Estimates, from a fitted model

Columns: ML-estimated energy gap [eV]; ML-estimated volume per atom V₀ [Å³ per atom]; ML-estimated highest phonon frequency [cm⁻¹]; ML-estimated θ_D [K]
CuScSrSe$_{3}$, 1.71, 22.6, 239, 251
YLiSiS$_{4}$, 3.62, 20.9, 560, 333
NiCoGaO$_{4}$, 2.44, 9.89, 685, 509
Cs$_{1.5}$Rb$_{0.5}$HfI$_{6}$, 2.60, 44.0, 177, 103
Ga$_{2}$BaSiTe$_{6}$, 1.41, 32.9, 395, 171
Ca$_{0.98}$Zn$_{0.02}$SiO$_{3}$, 7.25, 13.12, 1086, 589
Ca2Ge5N8, 3.16, 13.12, 902, 529
K2In8S13, 2.28, 23.6, 352, 224
Pb$_{0.83}$Ag$_{0.17}$Se, 0.41, 27.4, 127, 158
La1.84Pr0.16Ga0.33SbS5, 1.83, 24.0, 371, 261
C0.3N0.7, 3.89, 12.53, 2607, 285
LaPSe4, 2.18, 27.7, 440, 198
AlCsTe$_{2}$ [C2/c], 2.72, 40.2, 355, 114
Pr$_{0.03}$Nd$_{0.97}$B$_{3}$O$_{6}$, 6.70, 10.27, 1444, 563
Cs$_{2.99}$K$_{0.01}$PW$_{3}$O$_{13}$, 3.33, 16.50, 1149, 261
CsPbI$_{0.91}$Br$_{2.09}$, 2.21, 40.7, 130, 115
CuTl$_{6}$Te$_{2}$S$_{10}$, 1.15, 26.2, 368, 155
Zr2Tl10Hg6S15, 1.74, 25.8, 349, 139
Al$_{4}$HgSb$_{4}$S [R3m], 1.20, 28.0, 410, 244
Y$_{4}$Ti$_{4}$BaO$_{15}$ [P$\bar{3}$c1], 3.70, 11.95, 781, 555
In0.9Ga0.1As, 0.48, 27.3, 237, 248
KFe$_{1.99}$Cr$_{0.01}$BiO$_{5}$, 1.78, 13.75, 713, 353
Ba$_{0.45}$Zn$_{2.55}$CdO$_{4}$, 2.74, 13.65, 606, 343
AlInMgSe$_{4}$, 2.82, 26.5, 372, 226
Tl$_{2}$PdBr$_{0.1}$Cl$_{3.9}$, 1.61, 30.9, 333, 122
CsPd0.04Sn0.96I3, 1.24, 45.3, 108, 117
Ba$_{2}$As$_{0.7}$Cd$_{1.3}$Se$_{5}$, 1.93, 29.5, 270, 186
Nb$_{2}$SrP$_{2}$O$_{11}$ [R$\bar{3}$m], 3.42, 13.51, 1215, 452
Ti$_{2}$Sm$_{4}$BaSe$_{4}$O$_{7}$, 1.18, 18.18, 628, 298
YH$_{7}$Os$_{2}$Pd, 2.00, 9.26, 1732, 330
ErKSrS$_{3}$, 3.87, 25.9, 277, 284
Tl2Se3, 1.08, 28.1, 221, 125